amorphous Si62Al29Y9 oxide
functional: ML-hybrid DFT (HSE06)
remark: a learned potential made the glass
predicted bandgap energy with band tails included: 5.84 eV

a-SiAlScON (25.8 at.% Si, 9.7 at.% Al, 1.9 at.% Sc, 50.1 at.% O and 12.5 at.% N)
functional: ML-hybrid DFT (HSE06)
remark: a learned potential made the glass
predicted bandgap energy with band tails included: 4.61 eV

a-SiTiTaON (17 at.% Si, 12.6 at.% Ti, 4.4 at.% Ta, 58.2 at.% O and 7.9 at.% N)
functional: ML-DFT (r2SCAN)
remark: a learned potential made the glass
predicted bandgap energy with band tails included: 2.50 eV

amorphous Ni70Y17Al13 oxide
functional: ML-DFT (r2SCAN)
remark: a learned potential made the glass
predicted bandgap energy with band tails included: 3.07 eV

a-Se-Si-S (19 at.% Si and 17 at.% S, balance Se)
functional: ML-r²SCAN+D3
remark: a learned potential made the glass
predicted band gap Eg excluding band-tail states: 2.01 eV

amorphous Ge18Te16Se66
functional: ML-r²SCAN+D3
remark: a learned potential made the glass
predicted band gap Eg excluding band-tail states: 1.52 eV

amorphous As62Ga12S26
functional: ML-hybrid DFT (HSE06)
remark: a learned potential made the glass
predicted band gap Eg excluding band-tail states: 1.83 eV

a-Te-Ga-Ge (15 at.% Ga and 9 at.% Ge, balance Te)
functional: ML-hybrid DFT (HSE06)
remark: a learned potential made the glass
predicted band gap Eg excluding band-tail states: 1.27 eV

a-Te-Sb-Se-Si (29 at.% Sb, 22 at.% Se and 13 at.% Si, balance Te)
functional: ML-r²SCAN+D3
remark: a learned potential made the glass
predicted band gap Eg excluding band-tail states: 1.28 eV

amorphous Si53Mg44Ti3 oxide
functional: ML-hybrid DFT (HSE06)
remark: a learned potential made the glass
predicted bandgap energy with band tails included: 4.85 eV

a-S-Sb-Ga (16 at.% Sb and 11 at.% Ga, balance S)
functional: ML-hybrid DFT (HSE06)
remark: a learned potential made the glass
predicted band gap Eg excluding band-tail states: 1.93 eV

amorphous Sb41Al38Sc21 oxide
functional: ML-hybrid DFT (HSE06)
remark: a learned potential made the glass
predicted bandgap energy with band tails included: 4.25 eV

a-Si-S-Ge (38 at.% S and 10 at.% Ge, balance Si)
functional: ML-r²SCAN+D3
remark: a learned potential made the glass
predicted band gap Eg excluding band-tail states: 1.80 eV

amorphous lanthanum strontium silicon oxide (Sr/(La+Sr+Si) = 0.15, Si/(La+Sr+Si) = 0.1)
functional: ML-DFT (r2SCAN)
remark: a learned potential made the glass
predicted bandgap energy with band tails included: 3.77 eV

a-SiLaON (19.5 at.% Si, 18.8 at.% La, 50.6 at.% O and 11.1 at.% N)
functional: ML-DFT (r2SCAN)
remark: a learned potential made the glass
predicted bandgap energy with band tails included: 3.53 eV

a-SiMgON (24.5 at.% Si, 16.3 at.% Mg, 46.7 at.% O and 12.4 at.% N)
functional: ML-DFT (r2SCAN)
remark: a learned potential made the glass
predicted bandgap energy with band tails included: 3.49 eV